According to ML-HSE06, RbRh2F11 (I4/mcm) has a predicted minimum direct energy gap of 1.86 eV.
According to ML-HSE06, KMgLaB6O12 (R3) has a predicted minimum direct energy gap of 7.39 eV.
According to ML-r2SCAN, cubic Fr₂NaScF₆ (Fm3̄m, cubic) has a predicted minimum direct energy gap of 7.56 eV.
According to ML-HSE06, rhombohedral LiBaSnTaO₆ (R3, rhombohedral) has a predicted minimum direct energy gap of 5.41 eV.
According to ML-HSE06, triclinic NiAl₃O₆ (P1, triclinic) has a predicted minimum direct energy gap of 2.29 eV.
According to ML-HSE06, RbKNi4Co2O12 (C2/m) has a predicted minimum direct energy gap of 2.75 eV.
At the ML-HSE06 level, Cd2Si(P2O7)2 (C2/c) shows a predicted minimum direct energy gap of 6.20 eV.
At the ML-HSE06 level, triclinic Ba₂AlGaB₂O₆F₄ (P1, triclinic) shows a predicted minimum direct energy gap of 7.50 eV.